Output of a DFT surrogate:

| crystal | space group | case | method | remark | result |
|---|---|---|---|---|---|
| amorphous Lu₀.₃₅As₀.₂₈S₀.₃₇ | - | - | ML-r2SCAN with HSE06's shift | a learned potential made the glass; this method failed a lab check | predicted Tauc gap 2.10 eV |
| Mn2BPSe6 | P42nm | - | ML-r2SCAN+rVV10 | - | predicted band gap 0.33 eV |
| CsAg | Fm3̄m | - | ML-r2SCAN | - | static dielectric constant κ 8.2 |
| MgAl₆SnAs₈ | Pmn2₁ | - | ML-HSE06 | - | predicted band gap 1.85 eV |
| Mg₂Mn₆CoO₁₅ | P31m | - | ML-r2SCAN+U | - | average electron effective mass 2.08 m_0 |
| InP | P63mc | interstitial H | an ML model of the study of a defect (r2SCAN+rVV10, against HSE06's band edges) | further charges may be stable | E_f(defect) at E_F = (E_V + E_C)/2 for the most favorable chemical potentials 1.73 eV |
| Sr₃MoSe₆ (210) surface | Cmce | - | an ML model of the study of adsorption in HSE06+D4 (starting from r2SCAN's structures) | - | adsorption energy of hydrogen from HSE06 with the D4 dispersion correction -0.19 eV |
| Ca3Cu2O4F2 | P-42m | - | ML-HSE06 | - | clamped-ion dielectric permittivity ε(∞) 3.66 |
| Ca₃Cd₁₂Pb₂O₁₇ | Cmc2₁ | - | ML-r2SCAN+rVV10 | - | predicted band gap 0.80 eV |
| amorphous Al₀.₅₆Hf₀.₂₃Ge₀.₂₁O₁.₇₂ | - | - | ML-r2SCAN+rVV10 | a learned potential made the glass | density ρ 5.20 g cm⁻³ |
| face-centered cubic zirconium | - | dilute Ba impurity | ML-r2SCAN | - | solution energy relative to the elemental solute 2.31 eV |
| AlNb₃O₉ | P6̄c2 | V_Al migration, ion charge: 2, path: the easiest | ML-r2SCAN on a learned potential's paths | - | E_mig 1.95 eV |